# Predictions of a model fitted to DFT for known or invented materials (not first-principles results)

With ML-HSE06 + SOC, we obtain for Hg0.625Mg0.375Se/CdS0.6875Te0.3125 grown on ZnTe(001) (remark: this method failed a lab check) an electron barrier from the first layer into the second of 0.5 eV.